Machine-learning estimates, not calculations

[ML-estimated HSE06] 4H-SiC, complex of a Mn_i interstitial and interstitial N: binding energy (positive if they attract) (Fermi level at the valence band's top) = 0.91 eV
[estimated HSE06] β-Si3N4, Ga on Si's site next to Sn on Si's site: binding energy (positive if they attract) (Ga_Si(-1) + Sn_Si(0) → Ga_Si–Sn_Si(-1)) = -0.09 eV
[ML-estimated HSE06] fluorite CaF2, substitutional Sb on the Ca site with Hf occupying one Ca site as its nearest neighbour: binding energy (positive if they attract) (Hf_Ca(0) + Sb_Ca(-2) → Hf_Ca–Sb_Ca(-2)) = 1.43 eV
[ML-predicted HSE06] orthorhombic Si2N2O, O on the Si sublattice adjacent to one Mn atom in an interstitial position: binding energy of the pair in charge state -3 = 4.17 eV
[ML-estimated HSE06] corundum (Al2O3), Cl at an interstitial site next to Ta on the Al sublattice: binding energy of the pair in charge state +3 = -0.51 eV
[estimated HSE06] germanium, Li atom at an interstitial site beside substitutional Pd on the Ge sublattice: binding energy (attraction positive) for Pd_Ge(-1) + Li_i(+1) → Pd_Ge–Li_i(0) = 0.51 eV
[estimated HSE06] Hf0.5Zr0.5O2 in hafnia's polar orthorhombic form, with Hf and Zr in alternate (001) planes, La_Hf-Si_Zr pair: binding energy in the neutral charge state = 0.99 eV
[estimated HSE06] zinc-blende ZnS, N_S-Y_Zn pair: binding energy of the complex formed via N_S(-1) + Y_Zn(+1) → N_S–Y_Zn(0) = 0.97 eV
[ML-estimated HSE06] bulk hexagonal BN, Cr_i-H_i complex: binding energy (positive if they attract) (between neutral defects) = 3.96 eV
[surrogate HSE06] InGaZnO4 (P2/m), nearest-neighbor pair of a Na_Zn substitution and sodium replacing an indium atom, an ordered alloy: binding energy of the complex formed via Na_In(0) + Na_Zn(-1) → Na_In–Na_Zn(-1) = 0.41 eV
[surrogate hybrid DFT (HSE06)] cubic In2O3, vanadium interstitial paired with selenium replacing oxygen: complex binding energy (positive means attraction) for (Se_O–vanadium_i)^{2+} formed from Se_O^{0} + vanadium_i^{2+} = 0.12 eV
[surrogate HSE06] anatase (TiO2), Te_O substitutional defect in the first coordination shell of the Ge-on-Ti substitution: binding energy (positive if they attract) (Ge_Ti(0) + Te_O(0) → Ge_Ti–Te_O(0)) = 0.34 eV